1. triclinic AlMg(OH)₃·3H₂O in P-1: ML-r2SCAN+rVV10 electron band mass 0.51 m0
2. rhombohedral Pd₈Pb in R-3m: ML-r2SCAN bulk modulus K 167 GPa